These calculated values have been blurred a little, so none is exact

| Compound | Symmetry | System | Theory | Remark | Result |
|---|---|---|---|---|---|
| monoclinic HfO2 | P21/c | Zr on Hf's site next to interstitial O | approximate HSE06 hybrid DFT | - | transition level above valence band (0/-2) 2.23 eV |
| 4H-silicon carbide | - | N in an interstitial position (Nᵢ) | approximate HSE06 hybrid DFT | N_i can rearrange into a lower defect | transition level above valence band (+1/0) 0.69 eV |
| gallium nitride | - | Ga vacancy neighboring F in an interstitial position (V_{Ga}–Fᵢ) | approximate HSE06 hybrid DFT | v_Ga–F_i(0) can rearrange into a lower defect; v_Ga–F_i can rearrange into a lower defect | transition level above valence band (+1/0) 1.2 eV |